{"compound": "K0.5Na0.5Ta0.25Nb0.75O3/BaSnO3 heterostructure on a (001) SrTiO3 substrate", "method": "an ML model of a dielectric-dependent hybrid+SOC", "remark": "this method failed a lab check", "CBM of BaSnO3 relative to K0.5Na0.5Ta0.25Nb0.75O3 [eV]": 0.12}
{"compound": "KTaO3/BiLuO3 heterostructure on a (001) SrTiO3 substrate", "method": "an ML model of a dielectric-dependent hybrid+SOC", "remark": "this method failed a lab check", "CBM of BiLuO3 relative to KTaO3 [eV]": 1.04}
{"compound": "β-Ga2O3/β-In0.5Ga1.5O3 on β-Ga2O3(010)", "method": "an ML model of a dielectric-dependent hybrid+SOC", "remark": "this method failed a lab check", "CBM of β-In0.5Ga1.5O3 relative to β-Ga2O3 [eV]": -0.51}
{"compound": "β-AlGaO3/β-Al0.75In0.25GaO3 heterostructure on a (001) β-In0.75Sc1.25O3 substrate", "method": "an ML model of a dielectric-dependent hybrid+SOC", "remark": "this method failed a lab check", "CBM of β-Al0.75In0.25GaO3 relative to β-AlGaO3 [eV]": -0.38}
{"compound": "LaYO3/PbSnO3 on Ba0.5Pb0.5SnO3(001)", "method": "an ML model of a dielectric-dependent hybrid+SOC", "remark": "this method failed a lab check", "CBM of PbSnO3 relative to LaYO3 [eV]": -3.29}
{"compound": "β-Al0.5In0.5GaO3/β-(Al0.125Ga0.875)2O3 heterostructure on a (−201) β-Al1.5In0.5O3 substrate", "method": "an ML model of a dielectric-dependent hybrid+SOC", "remark": "this method failed a lab check", "CBM of β-Al0.25Ga1.75O3 relative to β-Al0.5In0.5GaO3 [eV]": 0.03}
{"compound": "PbZr0.25Ti0.75O3/CaZrO3 heterostructure on a (001) Sr0.5Pb0.5TiO3 substrate", "method": "an ML model of a dielectric-dependent hybrid+SOC", "remark": "this method failed a lab check", "CBM of CaZrO3 relative to PbZr0.25Ti0.75O3 [eV]": 2.37}
{"compound": "PbZrO3/La0.5Bi0.5InO3 on PbZrO3(001)", "method": "an ML model of a dielectric-dependent hybrid+SOC", "remark": "this method failed a lab check", "CBM of La0.5Bi0.5InO3 relative to PbZrO3 [eV]": 0.32}